Surrogate-model predictions

When the vacancy–barium complex (V_{La}–Ba_{La}) in A-La₂O₃ is calculated with surrogate HSE06 hybrid DFT, the binding energy of the complex (Ba_{La}[1-] + V_{La}[3-] -> (Ba_{La}-V_{La})[4-], isolated defects minus complex) is -0.26 eV.
We ran ML-estimated HSE06 hybrid DFT on the chlorine–silver complex (Clᵢ–Ag_{C}) in 4H-SiC and found that its binding energy of the complex (Fermi energy at the valence band edge, isolated defects minus complex) is 0.26 eV.
When the tungsten–titanium complex (W_{Hf}–Ti_{Hf}) in monoclinic HfO₂ is calculated with ML-estimated HSE06 hybrid DFT, the binding energy of the complex (Ti_{Hf}[0] + W_{Hf}[1+] -> (Ti_{Hf}-W_{Hf})[1+], isolated defects minus complex) is 0.1 eV.
When interstitial H next to interstitial Li in wurtzite GaN [P63mc] is calculated with ML-HSE06 hybrid DFT, the binding energy of the complex (Fermi energy at the conduction band edge, isolated defects minus complex) is 1.02 eV.
We ran ML-estimated HSE06 hybrid DFT on the oxygen–aluminum complex (O_{N}–Al_{B}) in hexagonal BN and found that its binding energy of the complex (Al_{B}[0] + O_{N}[1+] -> (Al_{B}-O_{N})[1+], isolated defects minus complex) is 1.15 eV.
When the oxygen–nickel complex (O_{N}–Ni_{Al}) in Al1 N1 is calculated with surrogate HSE06 hybrid DFT, the binding energy of the complex (Ni_{Al}[0] + O_{N}[1+] -> (Ni_{Al}-O_{N})[1+], isolated defects minus complex) is 0.26 eV.
When Nb on Si's site next to interstitial Si in diamond cubic Si [Fd-3m] is calculated with ML-predicted HSE06 hybrid DFT, the binding energy of the complex (Nb_{Si}[1+] + Siᵢ[1+] -> (Nb_{Si}-Siᵢ)[2+], isolated defects minus complex) is 0.7 eV.
We ran ML-predicted HSE06 hybrid DFT on the tellurium–gallium complex (Te_{O}–Ga_{Mg}) in Mg1 O1 and found that its binding energy of the complex (Ga_{Mg}[1+] + Te_{O}[2+] -> (Ga_{Mg}-Te_{O})[3+], isolated defects minus complex) is -0.42 eV.
We ran estimated HSE06 hybrid DFT on In on Hf's site next to Re on Hf's site in HfZrO4 [Pc] (an ordered alloy) and found that its binding energy of the complex (neutral pair from neutral constituents, isolated defects minus complex) is 3.28 eV.
We ran surrogate HSE06 hybrid DFT on the lithium–phosphorus complex (Liᵢ–P_{S}) in 2H-MoS₂ [P6₃/mmc] and found that its binding energy of the complex (neutral pair from neutral constituents, isolated defects minus complex) is 2.02 eV.
When Pt on Si's site next to interstitial Si in zinc-blende SiGe [F-43m] (an ordered alloy) is calculated with ML-estimated HSE06 hybrid DFT, the binding energy of the complex (Pt_{Si}[1-] + Siᵢ[0] -> (Pt_{Si}-Siᵢ)[1-], isolated defects minus complex) is 1.26 eV.
When the lithium–vacancy complex (Liᵢ–V_{Ga}) in monoclinic Ga₂O₃ is calculated with ML-HSE06 hybrid DFT, the binding energy of the complex (neutral pair from neutral constituents, isolated defects minus complex) is 4.49 eV.